Estimates, from a fitted model

Columns: ML-estimated static dielectric constant; ML-estimated fusion temperature [K]
Rb4Cd3P4O15 = 7.7, 1307
Pr4DyGaO9 = 17.5, 2174
cesium tantalate (CsTaO3) = 127, 1673
Na1.5Ag0.5MoO4 = 7.9, 1002
Zr2CoO5 = 18.4, 2160
Na1.3Tl0.7SrV4O12 = 9.9, 1102
NaCd2GaO4 = 9.4, 1584
Sr2Mg2As2O = 17.8, 1720